| Formula | Symmetry | Functional | Total (electronic + ionic) dielectric constant |
|---|---|---|---|
| Cu2GaAlS4 | I-4 | ML-r2SCAN | 8.7 |
| Ag2CrF8 | No. 2 | ML-r2SCAN and HSE06 | 8.8 |
| C6H4N2O7 | No. 4 | ML-r2SCAN and r2SCAN+rVV10 | 4.52 |
| VMo3O11F | No. 1 | ML-r2SCAN+U and HSE06 | 22.7 |
| Zr2As2O9 | Cmcm | ML-r2SCAN0 | 10.8 |
| Mn3Bi2S6 | No. 36 | ML-r2SCAN+rVV10, with PBEsol+U's ε∞ | 39.8 |
| Na4ReSi4Tc3O24 | Cc | ML-r2SCANh | 6.27 |
| In2TiO5 | No. 139 | ML-r2SCAN | 31.3 |
| Ba2ZnAsN | No. 4 | ML-r2SCAN and r2SCAN+rVV10 | 19.9 |
| Rh6VO4(PO4)5 | No. 1 | ML-r2SCAN | 10.2 |
| Sn3SiO5 | No. 5 | ML-r2SCAN | 25.0 |
| Ir2MgSiO6 | No. 146 | ML-r2SCANh | 10.6 |
| Ni3Fe6TeO15 | No. 161 | ML-r2SCAN+U and HSE06 | 14.6 |
| DyY3N2O7 | No. 121 | ML-PBE0 | 15.4 |
| BiInSe2 | No. 160 | ML-r2SCAN and r2SCAN+rVV10 | 71 |
| Sr5W3O14 | Cc | ML-r2SCAN | 38.6 |
| Ni3Fe4(AsO4)6 | No. 2 | ML-r2SCAN+U and HSE06 | 10.7 |
| Sr3W2O9 | No. 157 | ML-r2SCAN+U, with HSE06's ε∞ | 33.4 |
| SrGa2O4 | Pnma | ML-r2SCAN+rVV10 | 14.7 |
| MgZn2S3 | Cmc21 | ML-r2SCAN and r2SCAN+rVV10 | 7.6 |
| Li2NiPdO4 | P2/m | ML-r2SCAN and HSE06 | 14.7 |
| BaAg2TiSe4 | No. 23 | ML-r2SCAN | 16.2 |
| Ba3SrMg2W2O12 | No. 1 | ML-r2SCAN | 24.1 |
| InAl7O12 | No. 1 | ML-r2SCAN | 10.2 |